Values estimated by a neural network for known or invented materials (not calculations):

We ran ML-r²SCAN+rVV10 on a-Ge20Si60Ta20 (remark: a learned potential made the glass) and found that its mass density is 6.77 g/cc.

When a-SiO2-WO3-MgO (molar ratio 62:27:11) is calculated with ML-r²SCAN+rVV10 (remark: a learned potential made the glass), the mass density is 3.49 g/cc.

When amorphous Zn68Ga14In11Sn7 oxide is calculated with ML-r²SCAN+rVV10 (remark: a learned potential made the glass), the mass density is 5.81 g/cc.

When amorphous Fe71Co18B11 alloy is calculated with ML-DFT-r2SCAN (remark: a learned potential made the glass), the mass density is 7.69 g/cc.

We ran ML-r²SCAN+rVV10 on a-SnO2-In2O3-ZrO2 (molar ratio 67.1:22:11) (remark: a learned potential made the glass) and found that its mass density is 6.58 g/cc.

We ran ML-r²SCAN+rVV10 on a-Ga2O3-ZnO-SnO2-Al2O3 (molar ratio 29.3:36.7:27.2:6.8) (remark: a learned potential made the glass) and found that its mass density is 5.48 g/cc.

We ran ML-r²SCAN+rVV10 on a-Al0.68B0.24Si0.08O1.063N0.318 (remark: a learned potential made the glass) and found that its mass density is 2.85 g/cc.

When a-Al2O3-SiO2-Li2O-BaO (molar ratio 41.6:46.7:4.4:7.3) is calculated with ML-r²SCAN+rVV10 (remark: a learned potential made the glass), the mass density is 2.90 g/cc.

We ran ML-r²SCAN+rVV10 on a-Ge61Se21Mo9Si9 (remark: a learned potential made the glass) and found that its mass density is 5.05 g/cc.

We ran ML-r²SCAN+rVV10 on a-Te36Si34Se18Ge12 (remark: a learned potential made the glass) and found that its mass density is 4.15 g/cc.

When amorphous Ga69Zn20In11 oxide is calculated with ML-r²SCAN+rVV10 (remark: a learned potential made the glass), the mass density is 5.48 g/cc.

When amorphous Ag54Ge15S14Te17 is calculated with ML-r²SCAN+rVV10 (remark: a learned potential made the glass), the mass density is 7.32 g/cc.

We ran ML-r²SCAN+rVV10 on a-TeO2-Bi2O3 (molar ratio 66.7:33.3) (remark: a learned potential made the glass) and found that its mass density is 7.10 g/cc.

When a-Y0.62Hf0.38O0.81N0.59 is calculated with ML-r²SCAN+rVV10 (remark: a learned potential made the glass), the mass density is 6.84 g/cc.

We ran ML-r²SCAN+rVV10 on a-P2O5-TiO2-Al2O3 (molar ratio 36.2:55.1:8.7) (remark: a learned potential made the glass) and found that its mass density is 2.95 g/cc.

When amorphous Si50Al43Te7 oxynitride with 32% N is calculated with ML-r²SCAN+rVV10 (remark: a learned potential made the glass), the mass density is 3.15 g/cc.